ML estimates for known or invented materials (not calculations).

Within ML-r2SCAN with HSE06 band edges, the point defect Bi_La in LaBiO3 (space group R-3c) (remark: further charges may be stable) is found to have a transition level above valence band (+1/0) of 0.89 eV.
amorphous Sb44Te10Se46 (at.%) was studied in ML-r2SCAN+D3 (remark: a learned potential made the glass), where its formation energy equals -0.12 eV/atom.
Within ML-r2SCAN+D3, amorphous Sb6Te25Se69 (at.%) (remark: a learned potential made the glass) is found to have a formation energy of 0.05 eV/atom.
Within ML-r2SCAN, Ti2Ni2Pd2InAl (space group P-4m2) is found to have a bulk modulus of 167 GPa.
SrYIr4 (space group F-43m) was studied in ML-r2SCAN, where its bulk modulus equals 189 GPa.
Within ML-r2SCAN+rVV10, Ca5Sb2 (space group C2/c) is found to have a bulk modulus of 31.6 GPa.
CuSe2(010)/Ti2O3(11-20) was studied in ML-r2SCAN+rVV10 (remark: this method failed a lab check), where its work of separation equals 1.33 J/m².
β-AlIn0.25Ga0.75O3/β-AlIn0.5Ga0.5O3 on β-Ga2O3(−201) was studied in an ML model of a dielectric-dependent hybrid + SOC (remark: this method failed a lab check), where its electron barrier from the first layer into the second equals -0.33 eV.
Within ML-r2SCAN with hybrid band edges, amorphous Y0.8Ga0.2O1.5 on 4H-SiC (remark: a learned potential made the glass; this method failed a lab check) is found to have an electron barrier of -0.09 eV.
Ni2B(101)/cubic TaN(100), lattice match 2 was studied in ML-r2SCAN+rVV10 (remark: this method failed a lab check), where its work of separation equals 3.30 J/m².
Se and Ti on each other's sites in TiNbSe4 (space group C2/m) (charge: 0) was studied in ML-r2SCAN, where its energy to exchange two nearby atoms equals 4.16 eV.
Au3Ga (space group Cmcm) was studied in ML-r2SCAN, where its plasma frequency equals 6.45 eV.
Within ML-r2SCAN+rVV10, TiSi(001)/NbB2(10-11) (remark: this method failed a lab check) is found to have a work of separation of 2.82 J/m².
Within an ML model of a dielectric-dependent hybrid + SOC, YSc0.25In0.75O3/Ca0.5Pb0.5Hf0.75Ti0.25O3 on LaAl0.5Ga0.5O3(001) (remark: this method failed a lab check) is found to have an electron barrier from the first layer into the second of -1.29 eV.
B2AsSb (space group R3m) was studied in ML-r2SCAN+rVV10, where its bulk modulus equals 121 GPa.
Within ML-HSE06 + SOC, GaAsSb (Sb content 62.5%)/InAlAs (In content 75%) on a (001) InP substrate (remark: this method failed a lab check) is found to have a hole barrier from the first layer into the second of 0.58 eV.
Within ML-r2SCAN, Y5ScGa3Si6 (space group Imm2) is found to have a bulk modulus of 91 GPa.
SrSn4Te5 (space group Immm) was studied in ML-HSE06, where its predicted band gap equals 0.67 eV.
a film of Ta2Co on GaN(0001) was studied in ML-r2SCAN with HSE06 band edges (remark: this method failed a lab check), where its electron barrier equals 0.46 eV.
CeHf3Zr2CuGa2 (space group Amm2) was studied in ML-r2SCAN+rVV10, where its shear modulus equals 56 GPa.
Within ML-r2SCAN, a film of Pb on AlSb(110) is found to have an interface energy of 0.50 J/m².
NbAs3O8 (space group Pc) was studied in ML-r2SCAN+rVV10, where its bulk modulus equals 45.4 GPa.
Within an ML model of a dielectric-dependent hybrid + SOC, K0.5Na0.5TaO3/SrZr0.25Sn0.75O3 on a (001) Ba0.5Pb0.5TiO3 substrate (remark: this method failed a lab check) is found to have an electron barrier from the first layer into the second of 1.31 eV.
Within ML-r2SCAN, amorphous Sb76Mg24 oxynitride with 9% N (remark: a learned potential made the glass) is found to have a formation energy of -1.83 eV/atom.